Surrogate-model predictions

m-HfO2, V_Hf-Ni_i pair by ML-predicted HSE06 (remark: shallow levels aren't counted) -> transition level above valence band (0/-1) 1.78 eV
3C-SiC, B_Si-S_C complex by ML-HSE06 -> binding energy (Fermi level at the valence band's top) 1.7 eV
monoclinic ZrO2, complex of Y in place of one Zr atom and a Zr_i interstitial by ML-HSE06 -> binding energy (positive if they attract) (Y_Zr(-1) + Zr_i(+4) → Y_Zr–Zr_i(+3)) 1.22 eV